compound; symmetry; system; functional; remark; result
monoclinic Br2Cd2H2O3Sb2; No. 12; -; ML-HSE06+D3; -; predicted band-gap energy 3.11 eV
Be2ZnTe2Se; Cmc21; -; ML-r²SCAN+rVV10; -; predicted band-gap energy 2.66 eV
cubic iridium (Ir); No. 225; isolated Ta impurity; ML-DFT (r2SCAN); -; enthalpy of dissolution of the solute from its elemental form -2.35 eV
CaLu2O4; Pnma; -; ML-r²SCAN0; -; clamped-ion dielectric permittivity ε(∞) 3.58
orthorhombic Br3Ca6O36Os4Sc10V3; No. 57; 300 K; ML-DFT (r2SCAN); -; κ_lat without phonon-isotope scattering 2.56 W/m·K
orthorhombic AgSrTe3Y; No. 19; -; ML-r²SCAN+rVV10; -; electron effective mass 0.62 m_e
monoclinic GaHO9Sn2Ta2; No. 11; -; ML-r²SCAN+U; -; effective mass of holes 3.6 m_e
tetragonal CoCuZr4; No. 123; (110) surface plane; ML-RPBE; -; N adsorption energy (RPBE) -2.82 eV
tetragonal lead zirconate titanate 50/50 (Pb2ZrTiO6); No. 99; silicon-for-oxygen substitution; ML-r²SCAN with HSE06 band edges; further charges may be stable; (0/1+) defect level above the top of the valence band 2.57 eV
Ti4NiAs; P4/mcc; -; ML-DFT (r2SCAN); -; bulk modulus 144 GPa
non-crystalline 63SiO2-29GeO2-8CaO (mol%); -; -; ML-r²SCAN with HSE06's shift; "a learned potential made the glass; this method failed a lab check"; predicted Tauc optical gap 5.68 eV
monolayer MoTe2 on Ni(110); -; -; ML-r²SCAN+rVV10; -; unrelaxed separation energy per unit area 1.53 J/m²
SrZrO3/KTaO3 heterojunction, pseudomorphic on SrTiO3(001); -; -; an ML model of a dielectric-dependent hybrid with spin–orbit coupling; this method failed a lab check; barrier height for holes going from SrZrO3 to KTaO3 -0.10 eV
monoclinic Cd2In2Te5; No. 5; (001) surface plane; ML-RPBE; -; ΔE_OH* (RPBE) 0.96 eV
monolayer BiOI on NiSi2(111); -; -; ML-r²SCAN+rVV10; -; unrelaxed separation energy per unit area 0.28 J/m²
monoclinic La2O9W2; No. 14; -; ML-r²SCAN+U; -; bulk modulus 110 GPa